Machine-learning estimates, not calculations

3C-SiC, Bi_C-V_C pair, q = -2 | estimated r2SCAN | long-range migration barrier 4.99 eV